| crystal | symmetry | system | functional | ionization potential [eV] |
|---|---|---|---|---|
| AuCaLaTe3(11-2) | P2_1/m | from the bulk band edges | ML-HSE06 hybrid DFT | 4.8 |
| AlMoS4Zn(110) | Imm2 | from the bulk band edges | ML-HSE06 hybrid DFT | 6.0 |
| nickel(II) pyrophosphate (Ni2P2O7) | C2/m | (11-1) surface, from the bulk band edges | ML-r2SCAN+U | 9.0 |
| C11F24Ge(010) | P1 | from the bulk band edges | ML-r2SCAN meta-GGA | 7.4 |
| Y16CuGa15O48 | P-1 | (101) surface, from the bulk band edges | ML-r2SCAN meta-GGA | 6.4 |
| Cs2Hf2O6Pb(301) | I4/mmm | from the bulk band edges | ML-HSE06 hybrid DFT | 4.8 |
| AlInPO | R-3m | (01-15) surface, from the bulk band edges | ML-HSE06 hybrid DFT | 5.0 |
| MgCdS2 | Pmc21 | (010) surface, from the bulk band edges | ML-r2SCAN meta-GGA | 6.7 |